Update: Rb6Se39U7W5 ML-estimated volume per atom is 28.8 Å³.